Estimates for ideal, clean interfaces

| Formula | Functional | Remark | Result |
|---|---|---|---|
| palladium(001)/rhodium silicide (001) interface | ML-predicted r2SCAN+rVV10 | this method has passed no lab check, and failed one on pairs that react | interfacial cleavage energy 3.5 J/m² |
| potassium(110)/dinickel boride (101) interface | ML-predicted r2SCAN+rVV10 | this method has passed no lab check, and failed one on pairs that react | interfacial cleavage energy 1.3 J/m² |
| YZn(100) [Pm3̄m] on a NbPd₃(001) [I4/mmm] substrate | ML-predicted r2SCAN+rVV10 | - | work of separation (WoS) 3.5 J/m² |
| neodymium oxybromide (001) [P4/nmm] on a praseodymium scandate (001) [Pnma] substrate | ML-predicted r2SCAN+rVV10 | - | work of separation (WoS) 0.5 J/m² |
| I-4 InPS4(100) on Pnma LaCrO3(110) | ML-predicted r2SCAN+rVV10 | - | work of separation (WoS) 1.2 J/m² |
| scandium(III) sulfide (001) [Fddd] on a sodium tetrafluoroaluminate (010) [Cmcm] substrate | ML-predicted r2SCAN+rVV10 | - | work of separation (WoS) 0.5 J/m² |
| tantalum disilicide (101̄0) [P6₄22] on a Ta₄N₅(001) [I4/m] substrate | ML-predicted r2SCAN+rVV10 | - | work of separation (WoS) 2.7 J/m² |
| IrGe₄(101̄1) [P3₁21] on a zirconium(101̄1) [P6₃/mmc] substrate | ML-predicted r2SCAN+rVV10 | - | work of separation (WoS) 3.7 J/m² |
| Fd-3m YNi2(100) on P213 PtAl(110) | ML-predicted r2SCAN+rVV10 | - | work of separation (WoS) 3.3 J/m² |
| Cu3Au(111) on C(001) (diamond structure) | ML-predicted r2SCAN+rVV10 | this method failed its lab check | interfacial cleavage energy 2.3 J/m² |
| R-3m LiPb(10-11) on Im-3m Ta(100) | ML-predicted r2SCAN+rVV10 | - | work of separation (WoS) 2.2 J/m² |
| Pnma IrGe(001) on Pbcn Rh2O3(010) | ML-predicted r2SCAN+rVV10 | this method failed a lab check: work of separation | work of separation (WoS) 2.5 J/m² |